Surrogate-model predictions

Formula; Method; Remark; Ideal work of separation [J m⁻²]
YB6(111) with a Sr(111) overlayer; ML-predicted r2SCAN+rVV10; this method has passed no lab check, and failed one on pairs that react; 1.3
Cu(111) on a SrCN2(01-12) substrate; ML-predicted r2SCAN+rVV10; this method failed a lab check: work of separation; 0.9
FePd(101) on an AgInS2(101) substrate; ML-predicted r2SCAN+rVV10; this method failed a lab check: work of separation; 1.8
TiH2(101) on a Nb(111) substrate; ML-predicted r2SCAN+rVV10; -; 2.8
Co2MnGe(111) on a NbAs2(20-1) substrate; ML-predicted r2SCAN+rVV10; -; 3.2
perovskite CaSnO3(001) on a CaF2(110) substrate; ML-predicted r2SCAN+rVV10; -; 1.1
Fm-3m Th(111) on Fm-3m ScB12(100); ML-predicted r2SCAN+rVV10; -; 3.6
Yb(111) on a Ta2Si(112) substrate; ML-predicted r2SCAN+rVV10; -; 2.5
I222 Ag2BaSnS4(001) on Fm-3m SrCl2(110); ML-predicted r2SCAN+rVV10; -; 0.5
TaNi3(010) on a Ta2C(0001) substrate; ML-predicted r2SCAN+rVV10; -; 5.6
RuO2(101) on a CaCN2(01-12) substrate; ML-predicted r2SCAN+rVV10; this method failed a lab check: work of separation; 1
Ti2N(111) with an Ir(111) overlayer; ML-predicted r2SCAN+rVV10; this method has passed no lab check, and failed one on pairs that react; 4.5
RuSb2(110) on a Cu3TaSe4(110) substrate; ML-predicted r2SCAN+rVV10; -; 0.8
LaSn3(100) on a Ca3Ti2O7(100) substrate; ML-predicted r2SCAN+rVV10; this method failed a lab check: work of separation; 0.9
GdSb(100) on a LaMg2(100) substrate; ML-predicted r2SCAN+rVV10; -; 2
TaB2(10-11) on a Pm(0001) substrate; ML-predicted r2SCAN+rVV10; -; 3